Every entry in this file is a machine-learned estimate of what the listed functional would return, not a calculated or measured result. Some random noise has been added.

The table lists the ML-predicted HSE06 binding energy for a single Mg atom replacing Y in the first coordination shell of the V_Y defect in bixbyite Y2O3 (remark: all defects neutral) as -1.44 eV.
Using ML-predicted r2SCAN+rVV10, we find that the relaxed work of separation for the Pb(111)/B-ended ZrB2(0001) (aluminium diboride structure) boundary decorated with 6.4 B atoms per square nanometre (remark: this method has passed no lab check, and failed one on pairs that react) is about 0.8 J/m2.
The pair dissociation energy (energy needed to split the neutral pair into isolated neutral defects) that ML-predicted HSE06 assigns to a pair of adjacent defects in monolayer WS2 comprising one O atom adsorbed on the sheet and an added Mn atom on top of the layer is about 3.6 eV.
Checked the ML-predicted HSE06 binding energy (energy released when two neutral defects form a neutral pair) for Cr on the Be sublattice as a nearest neighbour of substitutional Ta on the Be site in BeO (P63mc) and got 1.7 eV.
The ML-predicted r2SCAN result for the minimum segregation energy (interface minus semiconductor interior, at the most favourable site) of a single P atom replacing Si at the boundary between Si(001) and a film of amorphous ErLaO3 (remark: an idealized interface; a learned potential made the glass) is -0.4 eV.
In this work, the relaxed work of separation (cost per unit area of detaching the film, with the impurity on the more favourable face) for Nb(110) on β-YF3-type YF3(010) with 1.3e15 Zr atoms per square centimetre trapped beneath the film (remark: not checked against measurements) at the ML-predicted r2SCAN level is about 0.86 J/m².
In ML-predicted r2SCAN, the segregation energy (minimum dopant energy over interface sites minus its energy within the semiconductor) associated with an interface between YSi and Ge(110) containing the Pd interstitial (remark: an idealized interface) is about -2.0 eV.
For Nb-ended NbB2(0001) (aluminium diboride structure) covered first with S at an areal density of 8.6 nm^-2 and then with Be(0001) (remark: this method has passed no lab check, and failed one on pairs that react), the relaxed work of adhesion at the ML-predicted r2SCAN+rVV10 level of theory is 0.5 J/m².
Applied to a complex of the Cu interstitial and a single Ru atom replacing Ti at nearest-neighbour separation in rutile TiO2, ML-predicted HSE06 gives the defect-pair binding energy (all species neutral, positive for attraction) as 2.7 eV.
ML-predicted HSE06 puts the neutral-pair binding energy (positive when the pair is more stable than its separate neutral parts) for a pair of adjacent defects in Si (Fd-3m) comprising substitutional Mg on the Si site and substitutional In on the Si site at about 0.86 eV.
Turning to the defect in germanium made by adding an extra Al atom between lattice sites to the BiV complex, the ML-predicted HSE06 interstitial binding energy (relative to the existing neutral cluster and a distant neutral interstitial, positive if bound) amounts to 4.3 eV.
Method: ML-predicted r2SCAN; property: bulk-to-interface transfer energy (dopant energy at the best interface site minus that in the semiconductor); structure: the amorphous Y0.9Hf0.1O1.55/SiGe3(001) heterointerface hosting one Ag atom in an interstitial position (remark: an idealized interface; a learned potential made the glass); value: -1.6 eV.
We report the ML-predicted HSE06 defect-defect binding energy for the nearest-neighbour pair of the O adatom and an adsorbed C atom in monolayer MoSe2 (remark: all defects neutral) as about 3.5 eV.
At the ML-predicted r2SCAN level, the interfacial segregation energy (energy at the preferred interface site, taking the semiconductor interior as zero) for the S_Si substitutional defect sitting between the ZrGe (FeB type) film and the SiGe(001) surface (remark: an idealized interface) is -3.0 eV.
Evaluating the relaxed work of separation (cost per unit area of detaching the film, with the impurity on the more favourable face) for rock salt-type NbN(001) covered first with 8.3 atoms of B per square nanometre and then with Sn(100) (remark: this method has passed no lab check, and failed one on pairs that react) with ML-predicted r2SCAN+rVV10 gives 1.7 J/m2.
